Neural-network predictions (not calculations).

Calculations on tetragonal Ce6Pd13Cd4 (space group No. 113) with ML-r²SCAN yield a plasma frequency ω_p of 2.03 eV.
Calculations on Hf3O4 (space group P63/m) with ML-r²SCAN yield a plasma frequency ω_p of 1.77 eV.
With ML-r²SCAN, we obtain for Sr3Ag2Sn4 (space group C2/m) a plasma frequency ω_p of 2.93 eV.
Calculations on monoclinic Ti8PSb2 (space group No. 12) with ML-r²SCAN yield a plasma frequency ω_p of 1.50 eV.
With ML-r²SCAN, we obtain for FeCo2Si3 (space group Pnma) a plasma frequency ω_p of 2.59 eV.
With ML-r²SCAN, we obtain for hexagonal TiRu5 (space group No. 189) a plasma frequency ω_p of 4.89 eV.
With ML-r²SCAN, we obtain for Y3Ga4Co5Ni5 (space group P-31m) a plasma frequency ω_p of 2.57 eV.
Calculations on hexagonal ErAuSn (space group No. 189) with ML-r²SCAN yield a plasma frequency ω_p of 1.72 eV.
With ML-r²SCAN, we obtain for BaLaZn10 (space group Pmmm) a plasma frequency ω_p of 4.44 eV.
Calculations on monoclinic Li4Au2Ga5 (space group No. 10) with ML-r²SCAN yield a plasma frequency ω_p of 5.83 eV.
With ML-r²SCAN, we obtain for rhombohedral Sr2HfMgRh12 (space group No. 160) a plasma frequency ω_p of 3.72 eV.
Calculations on monoclinic Ca6Mg5Ga9Ni (space group No. 12) with ML-r²SCAN yield a plasma frequency ω_p of 3.36 eV.